{"formula": "cubic CaS(100)/cubic C(111), coincidence cell 3", "xc": "ML-r2SCAN+rVV10", "remark": "this method failed a lab check", "work of separation [J/m²]": 1.73}
{"formula": "α-Ga(001)/chalcopyrite CuAlTe2(110)", "xc": "ML-r2SCAN+rVV10", "remark": "this method failed a lab check", "work of separation [J/m²]": 0.74}